Neither calculated nor measured, every value below is a machine-learned model's estimate of what the named method would find. Some random noise has been added.

Q: What is the ML-estimated DFT-HSE06 binding energy (positive if they attract) (between neutral defects) for a pair made of silicon-site cobalt and gold in an interstitial position in zinc-blende Si0.5Ge0.5 (an ordered alloy)? A: 2.15 eV.
Property: separation energy per unit area (after relaxation, impurity kept on the side that minimizes the energy); system: bismuth(0001) on C49-type titanium disilicide (010) with 9.7e14 atoms/cm² of O where the two meet (remark: this method has passed no lab check, and failed one on pairs that react); ML-estimated r2SCAN+rVV10 value: 0.6 J m-2.
Based on ML-estimated DFT-r2SCAN, the relaxed separation work for palladium(111)/strontium stannate (001) with 13.0 Al atoms per square nanometre between film and substrate (remark: not checked against measurements) is estimated at 3.2 J m-2.
We consider a complex of the nickel interstitial and the carbon interstitial in diamond-cubic Ge, for which the ML-estimated DFT-HSE06 binding energy (positive if they attract) (between neutral defects) is about 1.50 eV.
The ML-estimated DFT-r2SCAN number for the work of separation after relaxation of the iridium(111)/Ru-terminated ruthenium monosilicide (111) boundary decorated with O impurities at 1.1e15 cm⁻² (remark: not checked against measurements) is 0.86 J m-2.
The ML-estimated DFT-r2SCAN data give the impurity-modified work of separation for the gallium(010)/aluminum fluoride (10-10) boundary decorated with N at 1/2 monolayer coverage (remark: not checked against measurements) as about 0.1 J m-2.
The ML-estimated DFT-HSE06 number for the E_bind for neutral pair from neutral constituents (energy cost of separating the pair) of bismuth incorporated on the nitrogen sublattice adjacent to phosphorus incorporated on the aluminum sublattice in 2H-aluminium nitride is 0.94 eV.
According to ML-estimated DFT-r2SCAN, the best-site segregation energy (interface minus semiconductor interior) for an interstitial Mo atom located at the silicon(100)/tungsten disilicide boundary (remark: an idealized interface) equals about -2.9 eV.
For a single Hf interstitial at the interface of silicon(100) with an overlayer of TiIr (relaxed from COD 1523519) (remark: an idealized interface), ML-estimated DFT-r2SCAN gives the best-site segregation energy (interface minus semiconductor interior) as -2.95 eV.
Estimated segregation energy (best interface site versus semiconductor bulk, negative values favour pile-up) for an interface between ruthenium and silicon(110) containing Cl at an interstitial site (remark: an idealized interface) (ML-estimated DFT-r2SCAN): -2.34 eV.
The short answer is that the ML-estimated DFT-r2SCAN relaxed work of separation for silver(111) bonded to yttrium hexaboride (111) with 1.2e15 atoms/cm² of P in between (remark: not checked against measurements) is 0.33 J m-2.
